Approximate values: calculated results with some random noise added.

Q: What is the approximate r²SCAN+rVV10 with HSE06 band edges conduction band offset ΔE_c (positive if lower in antimonene) for Cu2WS4 on antimonene? A: -0.19 eV.
Using approximate HSE06, we find that the E_bind (Fermi level in the middle of the gap, positive if bound) for a Sc–Sc defect pair (Sc_Hf–Sc_Hf) in monoclinic HfO2 is about -0.13 eV.
The conduction band offset ΔE_c (positive if lower in GaTe) obtained with approximate r²SCAN+rVV10 with HSE06 band edges for a bilayer with SnS on top of GaTe is about 0.47 eV.
We consider the Ga impurity occupying Si site 5 in the amorphous Ti0.50Si0.50 contact film on Si (sample 2, neighbouring atoms: 6 Ti and 3 Si), for which the approximate r²SCAN (VASP, unrelaxed, k points: 2) segregation energy E_seg from the bulk is -0.4 eV.
In approximate r2SCAN, the intergranular segregation free energy associated with Re in Au at 400 K is -0.16 eV.
For the junction between the In0.25Ga0.75As layer and the underlying (001)-oriented GaAs, approximate r2SCAN gives the conduction band offset ΔE_c (positive if lower in GaAs) as -0.37 eV.
Evaluating the E_bind (neutral pair from neutral constituents, positive if bound) for a H–vacancy defect pair (H_i–V_O) in tetragonal SrTiO3 (remark: sensitive to the host's soft mode; the perfect host can distort, which the reference lacks; the atom fills the vacancy) with approximate HSE06 gives 1.65 eV.
Here the migration barrier ΔE_m in all three dimensions (upper limit) for interstitial P (P_i) diffusion in WSe2 (P6_3/mmc, #194, bulk 2H, q = +1) (remark: r2SCAN's barrier changed by +0.12 eV from the smaller supercell to the larger, so it may not be converged in the cell's size; At the lowest form or the saddle a carrier is only weakly bound, and spreads over much of the supercell) is given by approximate r2SCAN as 2.59 eV.
Here the valence band offset ΔE_v (positive if lower in CdCl2) for a bilayer with CdCl2 on top of MoSTe (remark: this method failed a lab check: barrier for holes) is given by approximate r²SCAN+rVV10 with HSE06 band edges as 3.7 eV.
Checked the approximate PBE0 (0/−2) thermodynamic transition level above the valence band edge for Sc on Hf's site next to Y on Hf's site in monoclinic HfO2 (P21/c) and got 1.64 eV.
For the energy of the highest saddle point for an impurity jump of vacancy-mediated Au diffusion on the Ir sublattice in Ir (Fm-3m, #225, fcc), approximate r2SCAN yields about 1.17 eV.
As for the Sr0.5Pb0.5Hf0.25Ti0.75O3/LaScO3 heterojunction grown on Sr0.5Pb0.5Hf0.25Ti0.75O3(001), the valence band offset ΔE_v (positive if lower in LaScO3) with approximate dielectric-dependent hybrid with spin–orbit coupling comes out at about 1.05 eV.
Approximate HSE06 | a P–B defect pair (P_Si–B_Si) in beta-Si3N4 (P6_3/m, #176) (remark: some electrons of B_Si–P_Si(-4) may be the host's own; B_Si–P_Si(-4) may not be converged) | metastable (−3/−4) thermodynamic transition level above the valence band edge | 5.7 eV
The value we adopt for the approximate HSE06 (+4/+2) thermodynamic transition level above the valence band edge of a Ti–S defect pair (Ti_Hf–S_O) in monoclinic HfO2 (P2_1/c, #14) is about 1.5 eV.
For W alloyed with Tc (T = 400 K), we find the approximate r2SCAN segregation energy at the most favorable site to be about -0.88 eV.
For the interface segregation energy with respect to a bulk-like site in In0.5Al0.5As for In0.5Al0.5As on InP(001) with Cl incorporated interstitially at the interface (1.43×10¹⁴ atoms/cm²) (remark: a nearly equal site gives another shift), the approximate r2SCAN value is about 0.05 eV.
For vacancy-mediated Ag diffusion on the Au sublattice in Au (Fm-3m, #225, fcc), approximate r2SCAN gives the vacancy formation energy as 0.25 eV.
Entry for substitutional Ga on Si site 1 of plane 3, with 4 Si nearest neighbors, in sample 22 of an amorphous Ti0.50Si0.50 contact to Si: approximate r²SCAN (VASP, relaxed) segregation energy E_seg from the bulk = -0.3 eV.
